Estimates, from a fitted model

For each compound: ML-estimated band gap [eV]; ML-estimated polycrystalline bulk modulus [GPa]; ML-estimated atomic volume Ω [Å³]; ML-estimated shear modulus [GPa]; ML-estimated heat of formation [eV atom⁻¹]
BaZrS$_{0.34}$Se$_{2.66}$: 1.28, 60, 27.4, 29.3, -1.9
Cu$_{2}$Sn$_{0.31}$Si$_{0.69}$S$_{3}$: 1.81, 82, 18.49, 31.3, -0.53
cubic MgSe$_{0.92}$O$_{0.08}$ (F$\bar{4}$3m): 4.23, 63, 21.6, 30.9, -1.6
hexagonal EuSbS$_{2}$ (P6$_{3}$/mmc): 1.07, 40.0, 25.8, 21.3, -1.4
AlSe: 2.32, 30.1, 24.3, 18.1, -1.0
Ba$_{4}$Sr$_{2}$Nd$_{4}$MoO$_{14}$: 2.73, 102, 16.88, 48.6, -3.2
Tl2Cd3Te4: 1.30, 24.4, 31.5, 12.6, -0.40
La$_{2}$NiGeO$_{6}$: 3.26, 169, 11.95, 75, -2.8
Li$_{10}$DyAs$_{2}$S$_{6}$I$_{7}$: 2.29, 21.2, 24.8, 11.7, -1.2
Ba9Hf3Ge2Se19 (C2/c): 1.67, 38.5, 29.6, 20.5, -1.8
CaCuSO: 1.59, 65, 16.91, 29.3, -1.7
Pb$_{0.03}$Cd$_{0.97}$I$_{2}$: 3.35, 18.3, 36.1, 8.7, -0.69
InS2Sc: 1.26, 51, 22.3, 29.0, -1.5
Cs$_{2}$TeF$_{0.3}$Br$_{5.7}$: 2.24, 13.3, 36.0, 6.9, -1.2
Cd$_{0.8}$In$_{1.05}$Ga$_{1.05}$Ag$_{0.1}$S$_{4}$: 2.84, 43.6, 23.8, 19.8, -0.8
Sr1.9Ba0.1CeIrO6: 0.88, 146, 14.12, 45.0, -2.7
cubic CdS$_{0.19}$Se$_{0.81}$ (F$\bar{4}$3m): 1.78, 55, 27.3, 16.4, -0.73
Be0.23Zn0.77Se: 3.16, 71, 21.3, 33.1, -0.9
LiTb$_{0.15}$Dy$_{0.85}$P$_{4}$O$_{12}$: 7.79, 61, 12.49, 34.6, -2.8
Y$_{0.2}$La$_{1.8}$ZrS$_{5}$: 1.85, 79, 21.7, 39.2, -2.2
RbGa$_{3}$Se$_{2}$S$_{6}$Cl$_{6}$: 2.65, 13.8, 27.1, 7.6, -0.9
monoclinic Na$_{0.1}$Ag$_{0.9}$Cr$_{3}$O$_{8}$ (C2/m): 1.37, 57, 13.21, 25.4, -1.6
InAgGeSe$_{4}$: 1.69, 33.8, 26.0, 16.5, -0.43
Ag$_{3}$SCl: 1.23, 47.8, 20.7, 10.4, -0.29